Formula, Symmetry, Theory, Estimated energy band gap [eV]
monoclinic BaKBi2, P21, ML-HSE, 0.48